Estimates, from a fitted model

For each compound: ML-estimated coefficient of thermal conductivity [W/(m K)]; ML-estimated Debye temperature Θ_D [K]; ML-estimated heat of formation [eV/atom]
Tl0.92Cs0.08Se = 0.356, 120, -0.37
Ta2PtS6 = 14.9, 240, -0.9
Nb2SnS6 = 2.11, 260, -0.9
Li8GeS6 = 3.01, 420, -1.3
Mg2Bi8MoS16 = 0.77, 210, -0.53
skutterudite RuSb3 = 5.0, 270, -0.23
Zn3MoO6 = 2.31, 380, -1.9
AgBiTeO = 0.61, 180, -0.60
RbMgBi = 2.57, 190, -0.56
RbAlH2AsO4F3 = 1.48, 360, -2.3